ML estimates for known or invented materials (not calculations).

ML-r2SCAN+rVV10 run on Al(001) on TiSi(001) (FeB structure) (remark: this method failed a lab check) finished: work of separation = 2.39 J/m²
ML-HSE06 hybrid DFT run on Cu2Cd2Ba3Sb2O12 (No. 160) finished: electronic permittivity = 4.11